Machine-learning estimates, not calculations

With ML-HSE, we obtain for a Sr atom occupying an In lattice site neighboring the H interstitial in InGaZnO4 (indium gallium zinc oxide) in P2/m (ordered alloy) a binding energy (neutral pair from neutral constituents, energy released on pairing) of 3.19 eV.
Calculations on the K interstitial neighboring an O self-interstitial in quartz (SiO2) in P3221 with surrogate HSE yield a binding energy ((K_i–O_i)⁺ formed from K_i⁺ + O_i⁰, energy released on pairing) of 0.35 eV.